Note: every value here is a machine-learned estimate of the named method's result; none was calculated or measured. Some random noise has been added.

The surrogate HSE06 prediction for the binding energy (neutral pair from neutral constituents, positive if bound) of the Mn_Zn–Pd_Zn complex in cubic ZnSe is 1.4 eV.
For the dopant segregation energy (best interface site relative to the semiconductor interior, negative if the interface is preferred) for an interstitial nitrogen atom at the interface that SiGe(001) forms with LaSi2 (remark: an idealized interface), the surrogate r2SCAN value is -2.6 eV.
Surrogate HSE06 | a single S vacancy with an extra scandium atom on the monolayer as its nearest neighbour in 1L-MoS2 | complex binding energy (sum of the two neutral formation energies minus that of the neutral pair) | about 3.0 eV
At the surrogate HSE06 level, the interstitial trapping energy (energy before capture minus energy after, neutral charge states throughout) for a cluster of one P substituted next to a vacancy in Si with a single boron interstitial attached is about 6.6 eV.
